Machine-learning estimates, not calculations

We ran ML-estimated HSE06 on substitutional C on the O sublattice diffusing with a O vacancy with charge 0 in tetragonal ZrO2 and found that its migration barrier is 1.43 eV.
We ran ML-HSE06 on the nearest-neighbour pair of an extra Be atom between lattice sites and B occupying one Si site in alpha-quartz SiO2 (P3221) and found that its binding energy at E_F = mid-gap is 3.53 eV.
We ran surrogate HSE06 on nitrogen in place of one oxygen atom beside a hafnium atom occupying a copper site in cuprite Cu2O (remark: shallow levels aren't counted) and found that its ε(+1/0) above the valence band maximum is 0.12 eV.
We ran surrogate HSE06 on a nearest-neighbor pair of an extra, interstitial C atom and substitutional Zn on the Ge sublattice in rutile GeO2 and found that its energy gain upon Zn_Ge(-2) + C_i(+4) → Zn_Ge–C_i(+2) is 4.51 eV.
When Ta on Ga's site next to interstitial vanadium (V, which isn't a vacancy) in zinc-blende GaP (F-43m) is calculated with ML-predicted DFT-HSE06, the binding energy Eb (energy released on pairing) for Ta(Ga)²⁺ + vanadiumᵢ¹⁺ -> (Ta(Ga)-vanadiumᵢ)³⁺ is -0.39 eV.
When migration of interstitial Ba in GaAs (F-43m) (zinc-blende, charge +2) is calculated with ML-r2SCAN, the long-range migration barrier is 1.44 eV.
When Sc substituting Zn and migrating via a Zn vacancy [-1] in ZnSe (zinc-blende) is calculated with ML-estimated r2SCAN, the migration enthalpy is 1.44 eV.
When Au-site I with an adjacent Au vacancy in Au (Fm-3m) (fcc) is calculated with ML-r2SCAN, the long-range migration barrier is 0.7 eV.
When a complex of Lu substituting for Hf and a Mg_Hf substitution in monoclinic HfO2 is calculated with ML-HSE06 (remark: shallow levels aren't counted), the ε(+1/0) above the valence band maximum is 0.51 eV.
We ran estimated HSE06 on a Si_Ge substitution next to a Mn_i interstitial in germanium and found that its complex binding energy for total charge 0 is 0.13 eV.
We ran ML-HSE06 on the nearest-neighbour configuration of Li at a site normally held by Si and substitutional B on the Si site in zircon, ZrSiO4 (remark: shallow levels aren't counted) and found that its transition level above valence band (+2/+1) is 0.29 eV.
We ran surrogate HSE06 on the 0 state of Cd interstitial in silicon and found that its migration enthalpy is 0.9 eV.
When substitutional La on the Ti site in the first coordination shell of substitutional Ga on the Ti site in tetragonal SrTiO3 is calculated with ML-HSE06 (remark: shallow levels aren't counted), the position of the +1/0 level above the VBM is 0.44 eV.
We ran estimated HSE06 on a nearest-neighbor pair of P in place of one N atom and a Be atom occupying a B site in BN (F-43m) and found that its binding energy (positive if they attract) (Be_B(-1) + P_N(+2) → Be_B–P_N(+1)) is 1.77 eV.
We ran surrogate HSE06 on Lu on In's site next to interstitial Fe in CuAu-I ordered InGaAs2 (P-4m2) (an ordered alloy) and found that its neutral binding energy is 0.13 eV.
We ran estimated HSE06 on substitutional Be on the Ca sublattice next to O at a F site in alpha-CaF2 and found that its binding energy (positive if they attract) (Be_Ca(0) + O_F(-1) → Be_Ca–O_F(-1)) is 0.76 eV.